## LaMn6Sn6 [Imm2]
ML-r²SCAN results
Pugh ratio (K/G): 1.39

## InSrP [P4/nmm, no. 129]
ML-r2SCAN+rVV10 results
Pugh ratio (K/G): 1.66